# Neural-network predictions for known or invented materials

Calculations on the Zn0.75Mg0.25Se/Ge0.875Sn0.125 interface grown on Ge(110) with ML-HSE06 with spin–orbit coupling (remark: this method failed a lab check) yield a CBO (Ge0.875Sn0.125 − Zn0.75Mg0.25Se) of -0.31 eV.
With ML-DFT (r2SCAN), we obtain for a (013)-oriented surface of orthorhombic Ca1 Cs3 H5 (Immm) (from the bulk band edges) a VBM depth below vacuum of 3.39 eV.
Calculations on orthorhombic Se2 Te1 Zn3 (Cmc2_1) with ML-r2SCAN+rVV10 yield a B0 of 62 GPa.
Calculations on a neutral vacancy on the oxygen sublattice (V_O) in trigonal Ag2 Bi2 Cu1 La1 O8 (P31m) (O-rich) with ML-DFT (r2SCAN) yield a ΔEf of 0.66 eV.
With ML-r2SCAN+rVV10, we obtain for monoclinic Cl4 Cs2 O2 U1 (C2/m) (at 300 K) a kL (no isotope scattering) of 0.53 W m⁻¹ K⁻¹.
Calculations on Pnma LaAsTe(001) on Fm-3m Xe(100) with ML-r2SCAN+rVV10 (remark: this method failed a lab check) yield a W_sep of 0.20 J m-2.
With ML-r2SCAN+rVV10 with HSE06 band edges, we obtain for an AlB2-type YSi2(10-11)/trigonal La2O3(0001) Schottky contact (remark: this method failed a lab check) a Schottky barrier Φn of 1.73 eV.
Calculations on the GaP(100)–TiGa3 interface with ML-r2SCAN with HSE06 band edges (remark: this method failed a lab check) yield a Schottky barrier Φn of 1.11 eV.